ML-r2SCAN meta-GGA gives the TaTc/amorphous ZrO2 interface (remark: a learned potential made the glass) an unrelaxed work of separation of 3.30 J/m^2. ML-r2SCAN meta-GGA gives the Zr3Nb/amorphous Al2O3 interface (remark: a learned potential made the glass) an unrelaxed work of separation of 3.69 J/m^2. ML-r2SCAN meta-GGA gives the AlY/amorphous HfO2 interface (remark: a learned potential made the glass) an unrelaxed work of separation of 3.04 J/m^2. ML-r2SCAN meta-GGA predicts that the crystalline NbRe/amorphous HfO2 interface, with 2 interfacial O atoms per nm² (remark: a learned potential made the glass) has an unrelaxed work of separation of 3.14 J/m^2. ML-r2SCAN meta-GGA predicts that the TaZr/amorphous HfO2 interface, with 4.5 interfacial O atoms per nm² (remark: a learned potential made the glass) has an unrelaxed work of separation of 3.42 J/m^2. ML-r2SCAN meta-GGA gives the largely disordered HfNi/amorphous HfO2 interface, with 4.5 interfacial O atoms per nm² (remark: a learned potential made the glass) an unrelaxed work of separation of 4.17 J/m^2. ML-r2SCAN meta-GGA gives crystalline Zr3MoC4 on amorphous HfO2 (remark: a learned potential made the glass) an unrelaxed work of separation of 1.80 J/m^2. ML-r2SCAN meta-GGA predicts that the Pt3La/amorphous HfO2 interface (remark: a learned potential made the glass) has an unrelaxed work of separation of 2.49 J/m^2.